# Predictions of a model fitted to DFT for possibly hypothetical materials (not simulated directly)

formula  space group  functional  hole eff. mass [m₀]
lithium magnesium aluminum phosphide (LiMgAlP₂)  F4̄3m  ML-r2SCAN meta-GGA  0.7
CoPa5(PO4)6  P1  ML-r2SCAN+U  30
Ba₅W₂O₉(O₂)  C2/c  ML-r2SCAN meta-GGA  7
potassium uranium tin sulfide (K₂USn₂S₆)  C2/m  ML-r2SCAN+rVV10  1.1
Zn₃AsI₃  Pm  ML-r2SCAN+rVV10  0.5
ZrTiCoWSeO₁₁  C2/m  ML-r2SCAN+U  6
potassium sodium thallium fluoride (K₃NaTl₂F₆)  C2/m  ML-r2SCAN+rVV10  4
Ag2TcBr6  P21/c  ML-r2SCAN+rVV10  2.9
intermetallic RbBaBi  Pnma  ML-r2SCAN+rVV10  1.5
C₃Rb₂F₃N  P2₁2₁2₁  ML-r2SCAN+rVV10  24
C18H14N2O5  P1  ML-r2SCAN+rVV10  10
silver bismuth aluminum selenide (AgBi₂AlSe₅)  Cmc2₁  ML-r2SCAN+rVV10  0.8
KFe2Sb3PtO10  P2/m  ML-r2SCAN+U  2.8
CaTi3O(SiO4)3  P21/m  ML-r2SCAN+U  6
barium molybdenum oxide (Ba₂MoO₅)  I4cm  ML-r2SCAN meta-GGA  4
C2H6TeI2  C2/c  ML-r2SCAN+rVV10  1.1
lithium scandium telluride (LiScTe₂)  Pmmn  ML-r2SCAN+rVV10  0.4
K₂C₂O₄·H₂O  C2/c  ML-r2SCAN meta-GGA  14
UHBrCl  R3m  ML-r2SCAN+rVV10  23
BaAgAuSe2  Cmme  ML-r2SCAN+rVV10  0.4
cesium protactinium oxide (Cs₅PaO₆)  C2/m  ML-r2SCAN meta-GGA  2.9
Ag₃HWS₅  P2₁  ML-r2SCAN meta-GGA  1.4
Ca2Ag4WC4I4O26  P1  ML-r2SCAN meta-GGA  12
magnesium cadmium selenide (MgCd₄Se₅)  I4̄  ML-r2SCAN+rVV10  0.9
CsNa2YCl6  R3  ML-r2SCAN+rVV10  12
CaZnMn₃Si₅O₁₅  P1̄  ML-r2SCAN+U  16
cesium potassium gold germanide (Cs₂KAuGe₄)  Pmmn  ML-r2SCAN meta-GGA  0.6
PdF2  P-62m  ML-r2SCAN meta-GGA  3.1
Li₂Ta₂TeO₉  R3c  ML-r2SCAN meta-GGA  4
PdGa₂₄B₇N₃₂  P1  ML-r2SCAN meta-GGA  4
Ag₅PSe₄Cl₂  Amm2  ML-r2SCAN meta-GGA  1.0
CsNaSiSnPSe₆  P2₁/c  ML-r2SCAN+rVV10  2.8